Formula	Symmetry	Method	ωp [eV]
MnFeZnGa	#119	ML-r²SCAN	5.47
Y5Te7	#12	ML-r2SCAN+rVV10	1.88
Pd4Cu5Zn	#123	ML-r²SCAN	5.89
MoCrMn4	F-43m	ML-r²SCAN	1.75
Ca2Ag3Ti	F-43m	ML-r²SCAN	2.51
YNb5Ag4	P4/mmm	ML-r²SCAN	4.44
VNiRhGa	I-4m2	ML-r²SCAN	2.38
Mg2Ir2Al	#71	ML-r²SCAN	5.17
Ca2RuAgN	#123	ML-r²SCAN	4.82
Zr4Sc6Ga6Fe3Ge6	#65	ML-r²SCAN	1.74
ZrCo3Si2	C2/m	ML-r²SCAN	1.88
BaSrCa2Ni	#123	ML-r²SCAN	2.57